crystal & space group & case & functional & remark & ε(+/0) − E$_{v}$ [eV] \\
\hline
Mg2TeS & P3m1 & Te on Mg's site & ML-r2SCAN+rVV10 with HSE06 band edges & further charges may be stable & 0.67 \\